Estimates from a network trained on simulations for known or invented materials (not calculations)

I-42d ZnGeP2(100) on Pnma SrZrO3(001) | ML-r²SCAN+rVV10 with HSE06 band edges | valence offset (film less substrate) 3.34 eV
Ag47BiS24 in Amm2, No. 38, S_Bi defect, growth conditions most conducive to defect formation | ML-r²SCAN with HSE06 band edges (remark: further charges may be stable) | formation energy with Fermi level in mid gap 1.14 eV
SrMgFe4O7 in Cc, No. 9 | ML-r²SCAN+U | hole mass 19.7 m_e
Ga0.6875In0.3125As/AlSb0.25As0.75 heterojunction grown on InP(001) | ML-HSE06+SOC (remark: this method failed a lab check) | electron barrier from the first layer into the second 0.67 eV